Predictions of a model fitted to DFT for known or invented materials (not first-principles results)

According to ML-r²SCAN, Al2SiIn8 (space group P4/mmm) has an interband imaginary permittivity ε″ at 0.75 eV of 116.
At the ML-r²SCAN level, Zn3CuB6P2 (space group P1) shows an energy of the lowest non-ferromagnetic order relative to the ferromagnetic state of -4 meV per magnetic atom.
At the ML-r2SCAN+rVV10 level, TlAgHfCl6 (space group C2) shows a magnetic moment of 0.000 μB per atom.
According to ML-r²SCAN, SbMnAlO6 (space group R-3m) (at 300 K) has a κ-weighted median phonon speed of 4.52 km/s.